LuU6Tl3RuPb2 in P-1
functional: ML-r2SCAN
K0: 69 GPa